compound, symmetry, system, theory, remark, result
Au, -, dilute Mg solute, ML-r²SCAN, -, heat of solution with respect to the pure elemental solute -1.6 eV
ZrSi3Ge2Pt2Rh, C2/m, (100)-oriented surface, an ML model of the study of adsorption in HSE06 (starting from r²SCAN+rVV10's structures), -, hybrid-DFT (HSE06) adsorption energy for *S -1.2 eV
double perovskite Dy2NiRuO6, -, at 300 kelvin, ML-r²SCAN+U, -, isotopically pure lattice thermal conductivity 6 W/(m K)
NiMn2O8, P-3, at 300 kelvin, ML-r²SCAN+U+rVV10, -, isotopically pure lattice thermal conductivity 3.0 W/(m K)
Na4AlSe3, C2/m, -, ML-HSE, -, predicted energy gap 2.8 eV
In0.3125Ga0.6875As0.8125Sb0.1875/Al0.9375Ga0.0625As0.1875Sb0.8125 heterojunction grown on InP(001), -, -, ML-HSE06 with spin–orbit coupling, this method failed a lab check, conduction band lineup (Al0.9375Ga0.0625As0.1875Sb0.8125 measured from In0.3125Ga0.6875As0.8125Sb0.1875) 0.8 eV
Fe2VAl, R3m, "Fe and V on each other's sites, charge: 0", ML-r²SCAN+rVV10, -, ΔE for site exchange of a nearby atom pair 0.6 eV
TaNbTe5, P2_1/m, -, ML-r²SCAN+rVV10, -, ΔHf -0.4 eV/atom
Fe3P2Si3O12, Cc, -, ML-HSE, -, ε_inf 2.8
amorphous Si61B34Ca5 oxide, -, -, ML-r²SCAN with HSE06's shift, a learned potential made the glass; this method failed a lab check, predicted Tauc gap 7.7 eV
In0.25Ga0.75As/AlP on InP(110), -, -, ML-HSE06 with spin–orbit coupling, this method failed a lab check, conduction band lineup (AlP measured from In0.25Ga0.75As) 0.3 eV
TaN (100)–1L Sb2Te3 interface, -, -, ML-r²SCAN+rVV10 with HSE06 band edges, this method failed a lab check, Schottky barrier Φn -0.4 eV